Machine-learning estimates, not calculations

Compound; Method; Remark; Work of separation (WoS) [J/m²]
P63/mmc Pt2Si3(10-10) on R-3m CaUO4(01-12); ML-estimated r²SCAN+rVV10; this method failed a lab check: work of separation; 2.05
PbS(111)/SnO2(100); ML-estimated r²SCAN+rVV10; -; 0.42
ScTaO4(110)/tetragonal GeO2(110); ML-estimated r²SCAN+rVV10; -; 0.98
KLaS2(10-14)/WSe2(0001); ML-estimated r²SCAN+rVV10; -; 0.35
NbO(100)/Ca2Si(100); ML-estimated r²SCAN+rVV10; this method failed a lab check: work of separation; 1.86
CuCl(100)/NaCl(100); ML-estimated r²SCAN+rVV10; -; 0.4
P212121 KAs(001) on P4/nmm ThOTe(001); ML-estimated r²SCAN+rVV10; -; 0.39
SrMg(110)/Au(111); ML-estimated r²SCAN+rVV10; -; 2.53